Pm-3m CsBr(100) on P-4m2 AlInP2(100) [zincblende (110)] / ML-r2SCAN+rVV10 with HSE06 band edges / VBM of CsBr relative to AlInP₂ -2.1 eV
ScIn₃ (P6₃/mmc, hexagonal), (0001) surface / ML-DFT-r2SCAN / energy of adsorption of CO (r²SCAN meta-GGA) -1.1 eV
PdCoO₂(011̄2) with a thallium(0001) overlayer / ML-r2SCAN+rVV10 (remark: this method failed a lab check) / work of separation (WoS) 1.3 J/m^2
MgHfB₄ (P6/mmm, hexagonal), interstitial magnesium (Mgᵢ) diffusion, path: the easiest / ML-r2SCAN on a learned potential's paths / migration barrier E_m 0.6 eV
ZrTi₃O₈ (P2/m, monoclinic), (201̄) surface / ML-DFT-r2SCAN / IP 7.8 eV
Al₁₅Fe₃Ni₁₁Pt₂₁ (Cmcm, orthorhombic), (010) surface / ML-RPBE / DFT (RPBE) adsorption energy for C* 3.4 eV
kotoite (magnesium orthoborate), nitrogen substitutional on oxygen (N_O) / ML-DFT-HSE06 (remark: further charges may be stable) / charge-state transition level (0/1-) referenced to the VBM 2.9 eV
amorphous Al-Lu-O (cation ratio Al:Lu = 73:27) / ML-r2SCAN+rVV10 (remark: a learned potential made the glass) / dens. 5.1 g cm⁻³